Estimated by a model fitted to DFT

Task: estimate the estimated r2SCAN+rVV10 result for Pnma SrCO3(001) on Fddd Ag2SO4(001).
Answer: ideal work of separation 0.81 J/m2

Q: What does estimated r2SCAN+rVV10 give for P42/mnm MgF2(100) on Fm-3m SnTe(111)?
A: The ideal work of separation is 0.24 J/m2.

Q: What does estimated r2SCAN+rVV10 give for P6₂22 TaGe₂(0001) deposited on P6₃/mmc SrIn₂P₂(0001) (remark: this method failed a lab check: work of separation)?
A: The ideal work of separation is 1.98 J/m2.

Q: What does estimated r2SCAN+rVV10 give for I4/mmm OsAl₂(001) deposited on Pmc2₁ AlGaN₂(010) [wurtzite (10-10)]?
A: The ideal work of separation is 2.77 J/m2.

Task: estimate the estimated r2SCAN+rVV10 result for Fe(110) on top of wurtzite-structured BeO(101̄0) (remark: this method failed a lab check: a work of adhesion's change between two substrates).
Answer: ideal work of separation 1.46 J/m2

Q: What does estimated r2SCAN+rVV10 give for P2₁/c SrBiO₃(101̄) deposited on F4̄3m AlSb(110)?
A: The ideal work of separation is 2.32 J/m2.

Q: What does estimated r2SCAN+rVV10 give for P6₃/mmc AuSn(101̄0) deposited on I4mm Pb₂ZrTiO₆(110) [perovskite (100)] (remark: this method failed a lab check: work of separation)?
A: The ideal work of separation is 0.69 J/m2.

Q: What does estimated r2SCAN+rVV10 give for Pnnm PtGe2(110) on P63/mmc WSe2(0001) (remark: this method failed a lab check: work of separation)?
A: The ideal work of separation is 0.33 J/m2.

Task: estimate the estimated r2SCAN+rVV10 result for Pm3̄m CsBr(110) deposited on I4̄2d CuInSe₂(103).
Answer: ideal work of separation 0.24 J/m2

Q: What does estimated r2SCAN+rVV10 give for Fm3̄m HoS(100) deposited on Pm3̄n Mo₃Si(100)?
A: The ideal work of separation is 2.09 J/m2.

Task: estimate the estimated r2SCAN+rVV10 result for P6₃/mmc Re(101̄0) deposited on P6₃/mmc Ta₃AlC₂(0001).
Answer: ideal work of separation 6.01 J/m2

Task: estimate the estimated r2SCAN+rVV10 result for P4mm BaTiO₃(100) deposited on I4̄ ZnGa₂Te₄(100).
Answer: ideal work of separation 0.41 J/m2